Q: What does ML-r²SCAN+rVV10 give for tetragonal La4SiSbN in I41md?
A: The ω_p is 2.16 eV.

Task: estimate the ML-r²SCAN result for orthorhombic MgNiPdGa in Pmmm.
Answer: ω_p 6.65 eV